{"compound": "Bi2O(TeO3)(TeO4)", "space_group": "No. 15", "method": "ML-r²SCAN+rVV10, quasi-harmonic to first order", "α_V/3 at 300 K (r2SCAN) [×10⁻⁶ K⁻¹]": 13.9}
{"compound": "NdTcO2", "space_group": "No. 166", "method": "ML-DFT (r2SCAN)", "average linear thermal expansion coefficient at 300 K [×10⁻⁶ K⁻¹]": 5.4}